To the reader: each result here is what a machine-learned model estimates the named functional would give, not a calculation or measurement. Some random noise has been added.

Result for the Bi-on-Si substitution with an extra Hf atom between lattice sites as its nearest neighbour in SiGe (F-43m), ML-predicted HSE06 level, pair dissociation energy (energy needed to split the neutral pair into isolated neutral defects): 0.2 eV.
Our ML-predicted HSE06 estimate of the sequential binding energy (energy with which the preformed neutral cluster holds one further neutral interstitial) for the GaV complex in Si after capturing Nb at an interstitial site is 2.9 eV.
With exchange and correlation described by ML-predicted HSE06, the cumulative binding energy for a single B2PV defect in silicon (remark: all defects neutral) is 3.09 eV.
The table lists the ML-predicted HSE06 pair dissociation energy (energy needed to split the neutral pair into isolated neutral defects) for Ru at an interstitial site taken up by a monovacancy in germanium as 3.3 eV.
Density functional theory with ML-predicted HSE06 puts the association energy (energy released on pairing, with all species neutral) for one Nb atom in an interstitial position and Sr at a site normally held by Ge in adjacent positions in the Ge (Fd-3m) lattice at 2.08 eV.
The short answer is that the ML-predicted HSE06 binding energy (separated minus paired, all defects neutral) for the 1NN complex of one Sn atom in place of a host Ge atom with interstitial Cr in SiGe, ordered as zinc blende (the real alloy is random) is about 0.4 eV.
ML-predicted HSE06 predicts the pair dissociation energy (energy needed to split the neutral pair into isolated neutral defects) for one Nb atom in an interstitial position directly beside Mg occupying one Si site in SiGe, ordered as zinc blende (the real alloy is random) to be 1.8 eV.
According to ML-predicted HSE06, the binding energy (neutral pair relative to its separate neutral parts, positive if bound) for an extra S atom between lattice sites paired with the Cu_Si substitutional defect at nearest-neighbour distance in Si equals 1.69 eV.
Based on ML-predicted HSE06, the binding energy of the added interstitial for Ge (Fd-3m) containing a single Mn interstitial attached to a monovacancy with one Sn substituted in its first shell (remark: all defects neutral) is estimated at about 3.1 eV.
